{"compound": "monolayer ZrNCl on PdBi2", "method": "ML-r2SCAN+rVV10", "unrelaxed work of adhesion [J m-2]": 0.29}
{"compound": "orthorhombic Ga3V5O12", "space_group": "I2_12_12_1", "method": "ML-r2SCAN+U", "formation energy per atom [eV per atom]": -2.41}
{"compound": "MoSe2(0001) (P6_3/mmc) covered by Ti2AlC(0001) (P6_3/mmc)", "method": "ML-r2SCAN+rVV10", "remark": "this method failed a lab check", "ideal work of separation [J m-2]": 2.07}
{"compound": "tetragonal Hf7SnO16", "space_group": "I-4m2", "system": "V(O) migration, ion charge: -2, path: the easiest", "method": "ML-r2SCAN on a learned potential's paths", "migration barrier [eV]": 0.32}
{"compound": "H6C7N3O", "space_group": "P-1", "system": "at 300 K", "method": "ML-r2SCAN+rVV10", "lattice thermal conductivity κ_pure of isotopically pure material [W/m-K]": 2.15}
{"compound": "Cr", "space_group": "Im-3m", "system": "dilute Zn solute", "method": "ML-r2SCAN meta-GGA", "dissolution energy from the elemental solute [eV]": 0.48}
{"compound": "amorphous IGZO (Zn:In:Ga = 47:28:25)", "method": "ML-r2SCAN+rVV10", "remark": "a learned potential made the glass", "formation energy per atom [eV per atom]": -1.74}
{"compound": "TaS2/4H-SiC(0001) stack", "method": "ML-r2SCAN meta-GGA", "interfacial energy σ [J m-2]": 1.45}